# ML estimates for known or invented materials (not first-principles results)

- Sr3Zr4Ta4N13 (P1, triclinic): ML-DFT (PBEsol) ρ(300 K) 84 uOhm cm
- Ni6Ga5O (C2/m, monoclinic): ML-DFT (r2SCAN) ρ(300 K) 20.4 uOhm cm
- TaAu2 (Cmcm): ML-DFT (r2SCAN) ρ(300 K) 26.9 uOhm cm
- ScTi4N5 (I4/m): ML-DFT (PBEsol) ρ(300 K) 16.1 uOhm cm
- Mn2ZnFe42PdRh2 (Pm, monoclinic): ML-DFT (r2SCAN) ρ(300 K) 29.1 uOhm cm
- Sc6Zr2S7 (C2, monoclinic): ML-DFT (r2SCAN) ρ(300 K) 71 uOhm cm
- ε-Ni3N: ML-DFT (r2SCAN) ρ(300 K) 30.0 uOhm cm
- Ti4Ta2C5 (C2/m): ML-DFT (r2SCAN) ρ(300 K) 21.9 uOhm cm
- Ba8Mn6Cu3 (C2/c, monoclinic): ML-DFT (r2SCAN) ρ(300 K) 184 uOhm cm
- Hf2InN (P63/mmc): ML-DFT (r2SCAN) ρ(300 K) 23.4 uOhm cm
- Y3Mg3RhZn2 (P-62m): ML-PBEsol with spin–orbit coupling ρ(300 K) 55 uOhm cm
- Cr3Ir4Al (I4/mmm): ML-DFT (PBEsol) ρ(300 K) 40.9 uOhm cm
- YHf6Mn8InFe8 (R3m, rhombohedral): ML-DFT (r2SCAN) ρ(300 K) 91 uOhm cm
- Pd2Ni6RhH9 (P-42m, tetragonal): ML-DFT (r2SCAN) ρ(300 K) 14.4 uOhm cm
- Eu10Er9Ge6Te6C3 (Cmmm, orthorhombic): ML-DFT (PBEsol) ρ(300 K) 95 uOhm cm
- Ca2La7Cu6As12 (Fm-3m, cubic): ML-DFT (PBEsol) ρ(300 K) 58 uOhm cm
- LiYBi (P21/m): ML-DFT (r2SCAN) ρ(300 K) 59 uOhm cm
- Sc15Ir3Ru15Pt10Rh2 (P4mm, tetragonal): ML-DFT (r2SCAN) ρ(300 K) 15.8 uOhm cm
- Ag3Te2 (R-3m): ML-DFT (r2SCAN) ρ(300 K) 39.3 uOhm cm
- GaBi3SbO3 (Cc): ML-DFT (r2SCAN) ρ(300 K) 57 uOhm cm
- Sr2HfMgFe2Ag2 (P213, cubic): ML-DFT (r2SCAN) ρ(300 K) 75 uOhm cm
- MnCu3 (Pm-3m, cubic): ML-DFT (PBEsol) ρ(300 K) 8.9 uOhm cm
- LaPt3 (Pm-3m): ML-PBEsol with spin–orbit coupling ρ(300 K) 16.1 uOhm cm
- Cd2Ti5Sb3 (R-3m, rhombohedral): ML-DFT (r2SCAN) ρ(300 K) 72 uOhm cm
- Hf2Ti2CoSiGeMo7 (P4mm, tetragonal): ML-DFT (r2SCAN) ρ(300 K) 48 uOhm cm
- ordered W0.25Mo0.75Fe2 (P3m1, trigonal): ML-DFT (r2SCAN) ρ(300 K) 62 uOhm cm
- LiCa2Al (Fm-3m): ML-DFT (r2SCAN) ρ(300 K) 49 uOhm cm
- SrCa2GaGe3Pd2 (Amm2, orthorhombic): ML-DFT (r2SCAN) ρ(300 K) 39.6 uOhm cm
- Sc3Ti4N8 (I4/mmm, tetragonal): ML-DFT (r2SCAN) ρ(300 K) 46.0 uOhm cm
- Ta5W2C6 (P-6m2, hexagonal): ML-DFT (r2SCAN) ρ(300 K) 26.1 uOhm cm
- CoNiSn (I4/mmm, tetragonal): ML-DFT (r2SCAN) ρ(300 K) 14.6 uOhm cm
- RbAu2In2 (C2/m, monoclinic): ML-DFT (r2SCAN) ρ(300 K) 29.5 uOhm cm